Estimated by a model fitted to DFT

compound  symmetry  system  method  result
diamond cubic elemental silicon  #227  (Niᵢ + Crᵢ) complex  estimated DFT-HSE06  pair binding energy (energy cost of separating the pair) for Crᵢ[0] + Niᵢ[0] → (Crᵢ–Niᵢ)[0] 0.3 eV
monoclinic hafnium dioxide  #14  (Beᵢ + In_Hf) complex  surrogate DFT-HSE06  pair binding energy (energy cost of separating the pair) for In_Hf[-1] + Beᵢ[-2] → (In_Hf–Beᵢ)[-3] 0.07 eV
alpha-aluminium oxide  #167  (C_O + As_Al) complex  estimated DFT-HSE06  pair binding energy (energy cost of separating the pair) for As_Al[+2] + C_O[+6] → (As_Al–C_O)[+8] -3.34 eV
4H-carborundum  -  (Zn_C + Sb_C) complex  surrogate DFT-HSE06  pair binding energy (energy cost of separating the pair) for Sb_C[+1] + Zn_C[0] → (Sb_C–Zn_C)[+1] 0.71 eV
wurtzite gallium mononitride  -  (Kᵢ + Be_Ga) complex  estimated DFT-HSE06  pair binding energy (energy cost of separating the pair) for Fermi energy at the valence band edge 0.49 eV
beta-Ga2O3  C2/m  F on O's site next to interstitial Ga  ML-DFT-HSE06  pair binding energy (energy cost of separating the pair) for F_O[+1] + Gaᵢ[+1] → (F_O–Gaᵢ)[+2] -0.11 eV